The ML-estimated Debye temperature Θ_D characteristic of Eu3LuMg2Mn7Fe2 is 258 K.

In contrast, Mn0.44TePb0.56 has an ML-estimated Debye temperature Θ_D of 218 K.

LuTaS4 / ML-estimated Debye characteristic temperature / 295 K

The ML-estimated Debye temperature exhibited by TaZrNbV is 219 K.

For Ni2W2O7, the room-temperature ML-estimated Debye temperature is 356 kelvin.